Rough figures, taken from calculations and perturbed at random

wurtzite GaN (space group P63mc), Mn on Ga's site next to O on N's site; approximate HSE06; Eb for Mn_Ga^{-} + O_N^{+} -> (Mn_Ga-O_N)^{0} (positive if bound): 0.36 eV
alpha-quartz O2Si, B–F defect pair (B_Si–F_O); approximate HSE06 (remark: the host may rearrange around F_O(0)); Eb for neutral defects (positive if bound): 6.77 eV
zircon-type O4SiZr, P–H defect pair (P_Si–H_i); approximate HSE06; Eb for P_Si^{-} + H_i^{-} -> (P_Si-H_i)^{2-} (positive if bound): 0.19 eV
HfSiO4 (space group I41/amd), P on Si's site next to a vacancy of O; approximate HSE06; Eb for neutral defects (positive if bound): 2.3 eV
indium gallium zinc oxide (InGaZnO4) (space group P2/m), Al–Si defect pair (Al_Ga–Si_Ga), ordered arrangement of the alloy atoms; approximate HSE06; Eb for Al_Ga^{0} + Si_Ga^{+} -> (Al_Ga-Si_Ga)^{+} (positive if bound): 0.44 eV
zinc-blende GaP (space group F-43m), Mg on Ga's site next to Te on P's site; approximate HSE06; Eb for neutral defects (positive if bound): 2.69 eV
hexagonal La2O3, Ge–H defect pair (Ge_La–H_i); approximate HSE06 (remark: the host may rearrange around Ge_La–H_i(0)); trap level Et − Ev (2+/0): 3.28 eV
bixbyite O3Y2 (space group Ia-3), Sb diffusing interstitially, q = -1; approximate r2SCAN; migration barrier in all three dimensions: 1.41 eV